crystal, symmetry, system, theory, ΔE_H (RPBE) [eV]
NbRhTi₂, Fm-3m, (110)-oriented surface, ML-RPBE, -0.91